Machine-learning estimates, not calculations

The first-neighbour pair formed by substitutional Re on the C site and Au occupying one C site in 4H-SiC was studied in ML-HSE06 (remark: shallow levels aren't counted), where its -1/-2 thermodynamic level (from VBM) equals 2.73 eV.